HoVB4 (space group P6/mmm) by ML-PBEsol -> ρ(300 K) 9.7 μΩ-cm
ScNi on 4H-SiC(0001) by ML-r2SCAN with HSE06 band edges (remark: this method failed a lab check) -> φ_Bn 1.10 eV
La3CTe2(110) slab (space group C2/c) by an ML model of the study of adsorption in HSE06 (starting from r2SCAN's structures) -> hydrogen adsorption energy calculated with the HSE06 hybrid functional -0.84 eV
In0.25Ga0.75As0.3125Sb0.6875/InAs0.875Sb0.125 heterostructure, coherently strained to (110)-oriented InP by ML-HSE06+SOC (remark: this method failed a lab check) -> barrier height for electrons going from In0.25Ga0.75As0.3125Sb0.6875 to InAs0.875Sb0.125 -0.59 eV
Y4AsSe3 (space group I4/mmm), (114) surface by ML-RPBE -> DFT-RPBE OOH adsorption energy 2.03 eV
LuCoAlSn(110) slab (space group F-43m) by ML-RPBE -> E_ads(H) from RPBE -0.55 eV
Na2BaSrH6 (space group Fm-3m) by ML-r2SCAN -> CBM effective mass 0.52 mₑ
SrSe (space group Fm-3m), N_Se by ML-r2SCAN+rVV10 with HSE06 band edges (remark: further charges may be stable) -> charge-state transition level (0/+) referenced to the VBM 0.60 eV
Mg3MoN4 (space group P21/m) by ML-r2SCAN -> CBM effective mass 1.69 mₑ
Cmcm CaSO4(100) on P63/mmc MoS2(0001) by ML-r2SCAN+rVV10 (remark: this method failed a lab check) -> ideal work of separation 0.26 J m-2
YRu2O6(100) slab (space group Pbcn) by ML-r2SCAN -> surface energy 1.27 J m-2
Mg2MnAl2F12 (space group P-31m) by ML-r2SCAN -> hole eff. mass 32.3 mₑ
ScYCuTe3 (space group P21/m) by ML-r2SCAN+rVV10 -> elastic shear modulus 26.4 GPa
amorphous Zn63Ge29Ga8 oxide by ML-r2SCAN+rVV10 (remark: a learned potential made the glass) -> mass per unit volume 5.12 g/cc
Tl2TeO6 (space group P2/c) by ML-HSE06 -> estimated VBM–CBM gap 1.04 eV
cubic Y3Al5O12(110) with a δ-ZnCl2(010) overlayer by ML-r2SCAN+rVV10 (remark: this method failed a lab check) -> ideal work of separation 1.47 J m-2
NaLuMg6Te8 (space group Immm) by ML-r2SCAN -> isotopically pure average lattice thermal conductivity at room temperature (r2SCAN, BTE) 1.82 W/mK
Mn2VWO6 (space group P1) by ML-r2SCAN+U+rVV10 (remark: without LO-TO splitting) -> top zone-centre optical mode 754 cm^-1
CaAl2O4 (space group Pmmn), Al and Ca on each other's sites, charge: 0 by ML-r2SCAN+U -> formation energy of a pair of neighbouring anti-site defects 4.14 eV
Zr2RuAl2(20-1) slab (space group C2/m) by ML-RPBE -> E_ads(H) from RPBE -0.63 eV
CaSnSe2 (space group I41/amd), Se_i, in the growth regime where the defect forms most readily by ML-r2SCAN+rVV10 with HSE06 band edges (remark: further charges may be stable) -> E_form (E_F at midgap) 1.58 eV
ZnAlSbTe (space group Ibam) by ML-r2SCAN and r2SCAN+rVV10 -> high-frequency dielectric constant 9.2
single-layer BiOBr in contact with PtTe by ML-r2SCAN+rVV10 with HSE06 band edges (remark: this method failed a lab check) -> φ_Bn -0.04 eV
cubic CaS(100) on a tetragonal SnO2(100) substrate by ML-r2SCAN+rVV10 with HSE06 band edges -> barrier height for holes going from CaS to SnO2 2.56 eV